Surrogate-model predictions for known or invented materials

formula	space group	method	real relative permittivity (n² − k²) at 633 nm
tetragonal ThSn3N	P4/nmm	ML-r2SCAN+rVV10	-5.0